Surrogate-model predictions

D88 Ti₅Si₃(0001) grown on bcc Nb(110) / ML-estimated r²SCAN+rVV10 / work of separation 4.02 J/m²
CsCl-type ThTe(100) grown on cubic ScPt₃(100) / ML-estimated r²SCAN+rVV10 / work of separation 5.7 J/m²